# Estimates from a network trained on simulations for possibly hypothetical materials (not simulated directly)

compound; space group; functional; size of hydrostatic d [pC/N]
Cs2Al2Ga2Te4S3; Cm; ML-r2SCAN+rVV10 and r2SCAN; 2.22
Hf₂Pt₂AlSb; Pna2₁, #33; ML-r2SCAN meta-GGA; 0.35
HgPb₂S₃; Fdd2, #43; ML-r2SCAN meta-GGA; 13.45
Cu₂Mg(AsO₄)₂; P1, #1; ML-r2SCAN and HSE06; 4.90
Ca3Y3SbSi2O14; P321; ML-r2SCAN meta-GGA; 0.00
BaAlSiH; P3m1, #156; ML-r2SCAN meta-GGA; 3.85
Sr₃In₃VZr₂O₁₄; P321, #150; ML-r2SCAN meta-GGA; 0.14
CoInSe₃; R3m, #160; ML-r2SCAN meta-GGA; 6.05
In₆AsP₅; P31m, #157; ML-r2SCAN meta-GGA; 0.18
Na₃LiPr₄Si₄S₁₆; P1, #1; ML-r2SCAN+rVV10 and r2SCAN; 4.67
La₁₃Y₃O₂₄; C2, #5; ML-r2SCAN and HSE06; 0.22
BaCa₃Mn₂O₈; R3m, #160; ML-r2SCAN+U and HSE06; 1.93
Pb3BeCrS7; P63; ML-r2SCAN and HSE06; 17.33
S24H20BCs; I-42m; ML-r2SCAN+rVV10 and r2SCAN; 0.24
AgBTe₂; R3c, #161; ML-r2SCAN meta-GGA; 4.85
Sr₃Ga₃TaGe₂O₁₄; P321, #150; ML-r2SCAN meta-GGA; 0.00
Cd₃CaO₄; Pmn2₁, #31; ML-r2SCAN meta-GGA; 4.83
HgInAlTe₃Se; P1, #1; ML-r2SCAN+rVV10 and r2SCAN; 1.46
Mg₂ZnSbP; Cmc2₁, #36; ML-r2SCAN+rVV10 and r2SCAN; 2.58
RhAsO; P213; ML-r2SCAN meta-GGA; 0.04
Pb₃SiMn₂O₉; Pmm2, #25; ML-r2SCAN meta-GGA; 16.65
CdBeSe₂; Pmn2₁, #31; ML-r2SCAN+rVV10 and r2SCAN; 0.54
HgCaTe2; Cm; ML-r2SCAN+rVV10 and r2SCAN; 4.85
MgGa₂SnAs₄; I-42m, #121; ML-r2SCAN+rVV10 and r2SCAN; 0.00
Ba₃ZnGeWO₉; P6₃mc, #186; ML-r2SCAN meta-GGA; 1.09
Zn₄TiGeO₈; F-43m, #216; ML-r2SCAN+U and HSE06; 0.16
Ca3Ga3AsSi2O14; P321; ML-r2SCAN meta-GGA; 0.00
Sr₂MgSbAs; Cmc2₁, #36; ML-r2SCAN+rVV10 and r2SCAN; 1.55
PdCuZnF6; C2; ML-r2SCAN+U and HSE06; 1.06
BaAu₂SnBrS₃; Ama2, #40; ML-r2SCAN+rVV10 and r2SCAN; 2.55
C₃SnO₈; P2, #3; ML-r2SCAN meta-GGA; 1.13
MnSiOLi; Pca2₁, #29; ML-r2SCAN+U and HSE06; 4.30